compound  symmetry  method  estimated band gap [eV]
Sr2Rh2Sn  R-3  ML-r²SCAN  0.00